Approximate values from a learned model for known or invented materials

GeLu2Pt in P2_1/m
functional: ML-DFT-r2SCAN
elastic constant C13: 68 GPa

Ga2STe in P-6m2
functional: ML-r2SCAN+rVV10
phonon free energy at 298 K: -26 meV/atom